Output of a DFT surrogate for known or invented materials (not calculations)

[ML-r²SCAN+rVV10] amorphous Ge–Te–Se (39 at.% Ge, 11 at.% Te and 50 at.% Se) (remark: a learned potential made the glass): formation energy E_f = -0.1 eV/atom
[ML-r2SCAN meta-GGA] amorphous Fe–Co–Y–P (73 at.% Fe, 17 at.% Co, 3 at.% Y and 7 at.% P) (remark: a learned potential made the glass): formation energy E_f = 0.0 eV/atom
[ML-r²SCAN+rVV10] amorphous Ge–As–Se (43 at.% Ge, 12 at.% As and 45 at.% Se) (remark: a learned potential made the glass): formation energy E_f = -0.1 eV/atom
[ML-r²SCAN+rVV10] amorphous B0.59Si0.33Al0.08Ox (remark: a learned potential made the glass): formation energy E_f = -2.7 eV/atom
[ML-r²SCAN+rVV10] amorphous Hf-Ba-Si-O-N (cation ratio Hf:Ba:Si = 81:11:8, N/(N+O) = 0.5) (remark: a learned potential made the glass): formation energy E_f = -2.6 eV/atom
[ML-r²SCAN+rVV10] amorphous Si0.73Zn0.27Ox (remark: a learned potential made the glass): formation energy E_f = -2.7 eV/atom
[ML-r²SCAN+rVV10] amorphous Ge19Sb9Te50Se22 (remark: a learned potential made the glass): formation energy E_f = 0.0 eV/atom
[ML-r²SCAN+rVV10] amorphous Zn–Sb–Te–Se (10 at.% Zn, 35 at.% Sb, 47 at.% Te and 8 at.% Se) (remark: a learned potential made the glass): formation energy E_f = -0.1 eV/atom
[ML-r2SCAN meta-GGA] amorphous Fe73P13Nb14 (remark: a learned potential made the glass): formation energy E_f = -0.1 eV/atom
[ML-r²SCAN+rVV10] amorphous TaTiOx (Ta:Ti = 84:16) (remark: a learned potential made the glass): formation energy E_f = -3.1 eV/atom
[ML-r²SCAN+rVV10] amorphous In–Te–Se (8 at.% In, 77 at.% Te and 15 at.% Se) (remark: a learned potential made the glass): formation energy E_f = 0.0 eV/atom
[ML-r²SCAN+rVV10] amorphous N69Si31 at 2.982 g/cm³ (remark: a learned potential made the glass): formation energy E_f = -0.7 eV/atom
[ML-r²SCAN+rVV10] amorphous Te58W20Zn13La9 oxide (remark: a learned potential made the glass): formation energy E_f = -1.7 eV/atom
[ML-r²SCAN+rVV10] amorphous Al–Ga (84 at.% Al and 16 at.% Ga) (remark: a learned potential made the glass): formation energy E_f = 0.0 eV/atom
[ML-r²SCAN+rVV10] amorphous Si59N41 at 2.899 g/cm³ (remark: a learned potential made the glass): formation energy E_f = -0.6 eV/atom
[ML-r²SCAN+rVV10] amorphous Si0.73B0.27:H (11 at.% H, 2.191 g/cm3) (remark: a learned potential made the glass): formation energy E_f = 0.3 eV/atom
[ML-r²SCAN+rVV10] amorphous Mo–Ti–Si–H (21 at.% Mo, 4 at.% Ti, 72 at.% Si and 3 at.% H, 2.078 g/cm3) (remark: a learned potential made the glass): formation energy E_f = 0.1 eV/atom
[ML-r²SCAN+rVV10] amorphous Al57Si37B6 oxide (remark: a learned potential made the glass): formation energy E_f = -3.0 eV/atom
[ML-r²SCAN+rVV10] amorphous Si0.45Lu0.29B0.26Ox (remark: a learned potential made the glass): formation energy E_f = -3.1 eV/atom
[ML-r²SCAN+rVV10] amorphous Zn0.52Bi0.48Ox (remark: a learned potential made the glass): formation energy E_f = -1.4 eV/atom
[ML-r²SCAN+rVV10] amorphous Al-Si-O-N (cation ratio Al:Si = 52:48, N/(N+O) = 0.31) (remark: a learned potential made the glass): formation energy E_f = -2.4 eV/atom
[ML-r²SCAN+rVV10] amorphous Ge10Te55Se35 (remark: a learned potential made the glass): formation energy E_f = 0.0 eV/atom
[ML-r²SCAN+rVV10] amorphous Ga10S82Se8 (remark: a learned potential made the glass): formation energy E_f = -0.1 eV/atom
[ML-r²SCAN+rVV10] amorphous Ti0.66Y0.23Ta0.11Ox (remark: a learned potential made the glass): formation energy E_f = -3.4 eV/atom
[ML-r2SCAN meta-GGA] amorphous Ni–Fe–W–B (43 at.% Ni, 23 at.% Fe, 16 at.% W and 18 at.% B) (remark: a learned potential made the glass): formation energy E_f = 0.0 eV/atom
[ML-r2SCAN meta-GGA] amorphous silicon-boron (17 at.% Si and 83 at.% B) (remark: a learned potential made the glass): formation energy E_f = 0.1 eV/atom
[ML-r²SCAN+rVV10] amorphous Hf71Si16Al13 oxynitride with 11% N (remark: a learned potential made the glass): formation energy E_f = -3.3 eV/atom
[ML-r²SCAN+rVV10] amorphous Ni63Pb37 oxide (remark: a learned potential made the glass): formation energy E_f = -1.3 eV/atom
[ML-r²SCAN+rVV10] amorphous Ni66Si34 oxide (remark: a learned potential made the glass): formation energy E_f = -2.2 eV/atom
[ML-r²SCAN+rVV10] amorphous Al-Si-O-N (cation ratio Al:Si = 62:38, N/(N+O) = 0.23) (remark: a learned potential made the glass): formation energy E_f = -2.6 eV/atom
[ML-r²SCAN+rVV10] amorphous Nb0.48Zr0.4Mg0.12Ox (remark: a learned potential made the glass): formation energy E_f = -3.2 eV/atom
[ML-r²SCAN+rVV10] amorphous Zr–Sb–P–Te (14 at.% Zr, 21 at.% Sb, 16 at.% P and 49 at.% Te) (remark: a learned potential made the glass): formation energy E_f = -0.2 eV/atom